Surrogate-model predictions

{"compound": "P-3m1 Ni2In3(0001) on Fd-3m YRh2(100)", "method": "ML-r²SCAN+rVV10", "work of separation [J m-2]": 3.08}
{"compound": "Ba3Nb2O8(01-12) [R-3m] on Ca3WO6(10-1) [P2_1/c]", "method": "ML-r²SCAN+rVV10", "work of separation [J m-2]": 1.27}